# Values estimated by a neural network

At the ML-r²SCAN level, monoclinic SrZrN2 (Cm) shows a volume of 15 Å³/atom.

At the ML-r2SCAN+rVV10 level, NiMnSe4 (C2/m) shows a resistivity times mean free path of 30 ×10⁻¹⁶ Ω m².

According to ML-r²SCAN, Ca7Mg4AuN2 (I41/amd) has a width of hyperbolic range of 0.00 eV.

According to ML-r²SCAN, orthorhombic Y3Sc2Rh3 (Immm) has an elastic constant (C11) of 145 GPa.